At the ML-RPBE level, the Si2SbBa(10-10) surface [P6_3/mmc, No. 194] shows an E_ads(N) from RPBE of -0.16 eV.
According to ML-r2SCAN meta-GGA, the (001) surface of Tb2GeSi [Amm2] has a DFT-r2SCAN OH adsorption energy of -1.97 eV.
According to ML-r2SCAN meta-GGA, the CeNi5Mg2(001) surface [I4/mmm, No. 139] has a DFT-r2SCAN CH3 adsorption energy of 0.23 eV.
According to ML-RPBE, the (001) surface of Ca24Mg7HgO32 [Fmmm] has an E_ads(C) from RPBE of 4.12 eV.